Estimates, from a fitted model

# ML-estimated formation energy [eV per atom]; ML-estimated bulk modulus [GPa]; ML-estimated highest optical mode frequency [cm^-1]
S12 Y1, -0.40, 12, 560
Al1 As1 W1, -0.27, 170, 390
Cu1 H6 Mo1 O7, -1.23, 35, 3200
Nd3V3Fe2O14, -2.84, 130, 860
EuCoS3, -1.28, 71, 360
B2 Ge1 Na4 O12 V2, -2.38, 54, 1200
As1 Na1, -0.40, 26, 250
Cl18 Cs1 Lu1 Rb2 Re3, -1.45, 14, 390
F14 Fe3 Li5, -2.85, 52, 650
H1 O1 Yb1, -2.17, 76, 1200
sodium trisulfide (Cmc2$_{1}$), -0.84, 22, 470
Nd3P7Zn6, -0.86, 75, 330
Co2 Ni1, -0.03, 190, 270
Br12 Cu3 K2 Re1, -0.86, 13, 270
TlSi2PO6, -2.53, 37, 1200
Mn$_{0.1}$TeNi$_{0.9}$, -0.30, 71, 240